Output of a DFT surrogate for known or invented materials:

With ML-r2SCAN+D3, we obtain for non-crystalline Se-Ge-As (21 at.% Ge and 5 at.% As, balance Se) (remark: a learned potential made the glass) a form. energy of -0.11 eV per atom.
Calculations on lanthanum sulfide (LaS3) (space group C2/m) with ML-r2SCAN+rVV10 yield a predicted band-gap energy of 1.68 eV.